Neural-network predictions for known or invented materials (not simulated directly)

SrMnO₃(100)/TbMg(100) stack | ML-r2SCAN+rVV10 (remark: this method failed a lab check) | work of interfacial separation: 5.87 J/m^2
(B₂O₃)₀.₃₉₂(Ga₂O₃)₀.₂₇₅(GeO₂)₀.₃₃₃ glass | ML-r2SCAN+rVV10 (remark: a learned potential made the glass) | formation energy per atom (E_form): -2.14 eV/atom